## ordered Li₂Te₀.₅S₀.₅ (#123)
ML-r2SCAN and r2SCAN+rVV10 results
static εr: 8

## BaPbCr₂O₅ (#3)
ML-r2SCAN+U results
static εr: 19